Ba4Zn6Ga5Ni2 (C2/m) by ML-r²SCAN → unscreened plasma frequency 3.07 eV
C₆H₁₆I₄O₆ (Pmm2, no. 25) by ML-r2SCAN+rVV10 → electron effective mass 1.65 mₑ
junction between KNbO₃ and BaSn₀.₇₅Zr₀.₂₅O₃, (001) orientation, at the in-plane lattice constant of BaZr₀.₇₅Sn₀.₂₅O₃ by an ML model of a dielectric-dependent hybrid + SOC (remark: this method failed a lab check) → valence-band offset (first layer minus the second layer) 0.71 eV
amorphous Hf₀.₇Sm₀.₃O₁.₈₅ deposited on GaN by ML-r2SCAN with hybrid band edges (remark: a learned potential made the glass; this method failed a lab check; 4f levels left out) → conduction-band offset (insulator minus the semiconductor) 1.76 eV
BeTe (beryllium telluride) (F4̄3m, no. 216), aluminum incorporated on the beryllium sublattice by an ML model of the study of a defect (r2SCAN, against HSE06's band edges) (remark: further charges may be stable) → defect formation energy for a midgap Fermi level, minimized over the allowed atomic chemical potentials 0.70 eV
(112̄1) CaNi₃Ga₂ surface (P6/mmm, no. 191) by ML-r²SCAN → work function φ 4.06 eV
CaMg₃SiGe₄ (P6₅, no. 170), vacancy on the germanium sublattice by ML-HSE06 (remark: further charges may be stable) → ε(+/0) − Ev 0.26 eV
1L-PtTe₂/Rh(111) by ML-r2SCAN+rVV10 → unrelaxed work of separation W_sep 2.02 J m⁻²
SrPt₂O₅ (C2/c, no. 15), vacancy on the strontium sublattice, in the growth that favours it most by ML-r2SCAN with HSE06 band edges (remark: further charges may be stable) → E_form (EF at midgap) 1.76 eV
Th(100) on top of SrWO₄(001) by ML-r2SCAN+rVV10 (remark: this method failed a lab check) → work of separation 1.47 J m⁻²
SrMnNb₃Ag₃Sb₄ (Cmcm, no. 63), neutral vacancy on the antimony sublattice, Sb-rich by ML-r²SCAN → E_f 2.74 eV
SrAlCH (P3m1) by ML-HSE06 → optical dielectric constant 6.62
Ag in contact with AlAs(001) by ML-r²SCAN → interfacial energy 0.98 J m⁻²
Gd₃GaO₆ (Fm3̄m, no. 225) by ML-r2SCAN+rVV10 (remark: without LO-TO splitting) → highest optical phonon frequency at Γ 638 1/cm
Ir₂(PO₄)₃ (Cm, no. 8) by ML-r²SCAN → rigidity modulus 46.8 GPa
(116) InAl₂AsSb₂ surface (I4̄m2, no. 119) by ML-r2SCAN+rVV10 → surface formation energy 0.73 J m⁻²
a-Ta-Bi-Nb-O (cation ratio Ta:Bi:Nb = 45:42:13) by ML-r2SCAN+rVV10 (remark: a learned potential made the glass) → Young's modulus of elasticity 68 GPa
Ba₂La₂CoW₂O₁₂ (R3̄m, no. 166) by ML-r2SCAN+U and HSE06 → total (electronic + ionic) dielectric constant 31.0
TaSbO₄ (Pbcn, no. 60), at 300 K by ML-r²SCAN → κ_lat without phonon-isotope scattering 2.22 W m-1 K-1
(110) Y₄C₃ surface (I4̄3d, no. 220), from the bulk band edges by ML-HSE06 → E_vac − E_VBM 3.31 eV
a-Al-Si-Mg-O (cation ratio Al:Si:Mg = 62:31:7) by ML-r²SCAN (remark: a learned potential made the glass) → estimated band gap including tail states 4.31 eV
Fe₂SiS₄ (iron silicon sulfide) (Fd3̄m, no. 227) by ML-r²SCAN (remark: without LO-TO splitting) → highest optical phonon frequency at Γ 483 1/cm
PdCoO₂ in contact with Si(001) by ML-r²SCAN → interfacial energy -4.80 J m⁻²
(001) MgMnSiS₄ surface (Imma, no. 74) by ML-r²SCAN → surface formation energy 0.36 J m⁻²